# Neural-network predictions for materials that may not exist (not calculations)

GaAsO4 (P21/c) / ML-r2SCAN shifted to the HSE06 gap + spin-orbit coupling / zero-frequency electronic refractive index 1.88
niobium gold germanide Nb$_{4}$Au$_{3}$Ge (P4/mmm) / ML-r²SCAN / interband ε$_{2}$ at 1.25 eV 32.2